Machine-learning estimates, not calculations

We ran estimated HSE06 on Si on the O sublattice adjacent to Si at a site normally held by Hf in monoclinic HfO2 (space group P21/c) (remark: shallow levels aren't counted) and found that its energy of the +2/0 transition above the valence band top is 3.26 eV.